Estimates, from a fitted model

# ML-estimated work function [eV]; ML-estimated linear thermal expansion coefficient [10⁻⁶/K]
CH5Sb2SnCl3 | 4.73 24.9
B6Ca0.69La0.31 | 2.60 5.2
GdCsSe2 | 3.90 16.2
PrAl1.51Si0.49 | 3.33 11.6
Pd3Cs2Se3S4 | 4.08 22.3
Ba0.75Ca0.25Ag2As2 | 3.27 20.1
Co4Ni7 | 4.87 13.2
FeTaF3 | 4.23 9.8
Sr3SiNi3O8 | 4.01 12.6
Si0.08Sn0.92PbS2 | 4.57 15.6
MgI | 3.91 34.2
ZrKSe2 | 2.46 19.0
Al4Dy | 3.90 15.6
ZrSe0.4S1.6 | 5.29 13.2
LiB2 | 3.52 13.6
MgZr2 | 3.83 10.5
La2Na2GeSe5 | 4.16 17.3
AlInN2 [F-43m] | 4.83 4.3
Ta2GeTe4 | 4.47 12.2
OH6Cl0.2N0.8SnBr3 | 4.76 30.4
Fe3Te4 | 4.86 22.8
La0.85Er0.15 | 3.21 7.8
BiSe2 | 5.22 14.6
HgSnY2BaSe6 | 4.80 12.3